B28H26N4Sb4 (I41, No. 80) was studied in ML-r²SCAN+rVV10, where its energy spacing of the two uppermost valence bands equals 0.013 eV.
Within ML-r²SCAN, IrAsS (P21/c, No. 14) is found to have an energy spacing of the two uppermost valence bands of 0.120 eV.
Si8Sn6P5H5O20 (Cmce, No. 64) was studied in ML-r²SCAN+rVV10, where its energy spacing of the two uppermost valence bands equals 0.008 eV.
Within ML-r²SCAN+rVV10, C17H17N3 (P-1, No. 2) is found to have an energy spacing of the two uppermost valence bands of 0.050 eV.
Within ML-r²SCAN+rVV10, TeSI4 (I4, No. 79) is found to have an energy spacing of the two uppermost valence bands of 0.024 eV.
Within ML-r²SCAN, MgRbBr3 (P4/mbm, No. 127) is found to have an energy spacing of the two uppermost valence bands of 0.006 eV.
CdTeO2F2 (P2/c) was studied in ML-r²SCAN, where its energy spacing of the two uppermost valence bands equals 0.005 eV.
Within ML-r²SCAN, Ga4Er2Ca6O15 (P2/c, No. 13) is found to have an energy spacing of the two uppermost valence bands of 0.000 eV.
Within ML-r²SCAN+rVV10, Ag2ZnF12 (C2, No. 5) is found to have an energy spacing of the two uppermost valence bands of 0.022 eV.
BiWO4F (C2/m) was studied in ML-r²SCAN, where its energy spacing of the two uppermost valence bands equals 0.302 eV.
Within ML-r²SCAN+rVV10, HfBr4 (hafnium tetrabromide) (P21/c, No. 14) is found to have an energy spacing of the two uppermost valence bands of 0.001 eV.
C14H18As4O3 (P-1, No. 2) was studied in ML-r²SCAN+rVV10, where its energy spacing of the two uppermost valence bands equals 0.033 eV.
Within ML-r²SCAN, Ce3Mg3V3B2N13 (P-1) is found to have an energy spacing of the two uppermost valence bands of 0.066 eV.
AlCs3Se3 (P-4m2, No. 115) was studied in ML-r²SCAN+rVV10, where its energy spacing of the two uppermost valence bands equals 0.002 eV.
Within ML-r²SCAN+rVV10, Ti12Sn9O40 (P-1) is found to have an energy spacing of the two uppermost valence bands of 0.582 eV.
Within ML-r²SCAN+rVV10, Ga2RaS4 (I422, No. 97) is found to have an energy spacing of the two uppermost valence bands of 0.003 eV.